Properties predicted by machine learning for materials that may not exist

Crystal, Space group, Theory, Result
BO2Tl, P-1, ML-r²SCAN, formation energy -1.93 eV per atom
NdCoO3, Pnma, ML-r²SCAN+rVV10, shear modulus 101 GPa